Output of a DFT surrogate for possibly hypothetical materials (not calculations).

When a dilute La impurity in Bi in R-3m is calculated with ML-r2SCAN+rVV10, the heat of solution from its element is -1.3 eV.

We ran ML-r2SCAN+rVV10 on amorphous SiAsSbSe (atomic ratio Si:As:Sb:Se = 11:19:4:66) (remark: a learned potential made the glass) and found that its Young's modulus is 13 GPa.